Surrogate-model predictions

With ML-predicted HSE06, we obtain for an Ag atom occupying an Al site paired with Cu substituting for Al in α-Al2O3 an energy lowering upon pairing, Ag_Al(-2) + Cu_Al(-2) → Ag_Al–Cu_Al(-4) of -1.33 eV. Calculations on a V_Ga vacancy next to an extra, interstitial Be atom in wurtzite GaN with ML-HSE06 (remark: shallow levels aren't counted) yield a transition level above valence band (+2/+1) of 0.02 eV. Calculations on the nearest-neighbour pair of P at a site normally held by Si and a single Cu interstitial in 4H-SiC in P63mc with surrogate HSE06 (remark: shallow levels aren't counted) yield a +1/0 level, VBM-referenced of 2.06 eV. Calculations on Mo in place of one Y atom next to a vacant O site in cubic Y2O3 with ML-estimated HSE06 (remark: shallow levels aren't counted) yield a transition level above valence band (-1/-2) of 5.07 eV. Calculations on the first-neighbour pair formed by the C_Hf substitutional defect and the Cr interstitial in HfO2 in Pca21 with ML-predicted HSE06 yield a binding energy (positive if they attract) (between neutral defects) of 2.29 eV. Calculations on a complex of an interstitial C atom and a single H interstitial at nearest-neighbour separation in zinc-blende GaAs with surrogate HSE06 yield an equilibrium binding energy at the conduction band's bottom of 1.34 eV. With surrogate r2SCAN, we obtain for Ga migration by the interstitial mechanism in ZnTe in F-43m (zinc-blende, charge 0) an energy barrier for diffusion (excluding formation) of 0.97 eV. With ML-predicted HSE06, we obtain for Re on Al's site next to interstitial Ni in wurtzite AlN a fixed-charge binding energy for Re_Al(-1) + Ni_i(-1) → Re_Al–Ni_i(-2) of 0.97 eV. With ML-estimated HSE06, we obtain for the K interstitial in the first coordination shell of a single C atom replacing O in cubic In2O3 (remark: shallow levels aren't counted) a E(+2/+1) − E_VBM of 2.33 eV. With ML-r2SCAN, we obtain for P atom at an interstitial site carrying total charge +3 in La2O3 (hexagonal) a migration enthalpy of 1.85 eV. With ML-HSE06, we obtain for interstitial Mn beside Zn substituting for Si in diamond cubic Si in Fd-3m a binding energy with the Fermi level at the valence band's top of 1.71 eV. With ML-estimated r2SCAN, we obtain for Ar migration by the interstitial mechanism in HfSiO4 in I41/amd (zircon-type, charge 0) a rate-limiting migration barrier of 0.17 eV. Calculations on a complex of As replacing a La atom and a Cl_i interstitial in rhombohedral LaAlO3 with surrogate HSE06 yield a pair binding energy at total charge -1 of 1.45 eV. Calculations on the first-neighbour pair formed by substitutional N on the O site and S at a site normally held by O in cuprite (Cu2O) with estimated HSE06 (remark: shallow levels aren't counted) yield a thermodynamic charge transition level (0/-1) from the valence band of 0.83 eV. Calculations on interstitially diffusing Ag in the +1 charge state in ZrO2 in P42/nmc (tetragonal) with estimated HSE06 yield a migration barrier of 1.68 eV. Calculations on migration of interstitial helium in InGaAs2 in P-4m2 (ordered zinc-blende, charge +2) with ML-HSE06 yield a migration energy of 0.8 eV. With surrogate r2SCAN, we obtain for interstitial As carrying total charge +2 in zinc-blende GaP a diffusion barrier of 1.12 eV. Calculations on a single Ga atom replacing Ge paired with an interstitial K atom at nearest-neighbour distance in germanium with estimated HSE06 yield an equilibrium binding energy at mid-gap of 0.42 eV. With estimated HSE06, we obtain for a single As atom replacing Si immediately neighbouring an interstitial Cu atom in alpha-quartz SiO2 in P3221 a binding energy (positive if they attract) (As_Si(+1) + Cu_i(+2) → As_Si–Cu_i(+3)) of -2.2 eV. With ML-predicted HSE06, we obtain for a H_i interstitial beside W at a B site in h-BN in P63/mmc a binding energy for W_B(+1) + H_i(+1) → W_B–H_i(+2) of 1.34 eV. Calculations on one Cu atom in an interstitial position with substitutional N on the O site as its nearest neighbour in tetragonal rutile SnO2 with estimated HSE06 yield a neutral binding energy of 1.49 eV. Calculations on the first-neighbour pair formed by the N_i defect and one Mn atom in place of a host Al atom in zinc-blende AlAs with ML-estimated HSE06 (remark: shallow levels aren't counted) yield a transition level above valence band (+1/0) of 0.31 eV. With ML-estimated HSE06, we obtain for Li in place of one Ti atom next to a Na_Ti substitution in rutile TiO2 in P42/mnm (remark: shallow levels aren't counted) a transition level above valence band (-2/-4) of 1.02 eV. With surrogate HSE06, we obtain for a single W atom replacing Ge paired with Hf on the Ge sublattice at nearest-neighbour distance in quartz-type GeO2 an association energy for Hf_Ge(0) + W_Ge(0) → Hf_Ge–W_Ge(0) of 0.31 eV.